ML-r²SCAN+rVV10 shifted to the HSE06 gap predicts that orthorhombic AlOBr (Pmmn, No. 59) has a threshold energy for direct absorption of 10 per micrometer of 7.2 eV. ML-r²SCAN with HSE06 band edges predicts that P on Se's site in YSeF (P21/m) (remark: further charges may be stable) has a (0/−) charge transition level below the CBM of 1.9 eV.